Formula & Theory & Unrelaxed work of adhesion [J m-2] \\
\hline
1L HfS$_{2}$ on an Os(10$\bar{1}$0) electrode & ML-r2SCAN+rVV10 & 1.9 \\
1L MoS$_{2}$ on a Ru(10$\bar{1}$1) electrode & ML-r2SCAN+rVV10 & 1.9 \\